Surrogate-model predictions

Compound; Case; Method; Stabilization energy of the pair in Cr_i(+1) + Li_i(+1) → Cr_i–Li_i(+2) [eV]
silicon; complex of interstitial Li and interstitial Cr at nearest-neighbour separation; ML-estimated HSE06; -0.17